Surrogate-model predictions for materials that may not exist (not first-principles results)

Crystal & Space group & System & Functional & Result \\
\hline
In2RbCsBr8 & P2_1 & - & ML-HSE06 hybrid DFT & estimated E_gap 4.20 eV \\
WAlLa2N5 & P-1 & T/K = 300 & ML-r2SCAN+rVV10 & κ_L (isotopically pure) 5.0 W/mK \\
NpKH2Br8 & P-1 & - & ML-r2SCAN+rVV10 & formation energy -1.08 eV/atom \\
Si10H10AgIr3O5 & P-1 & - & ML-r2SCAN+rVV10 & effective mass (holes) 1.82 m_e \\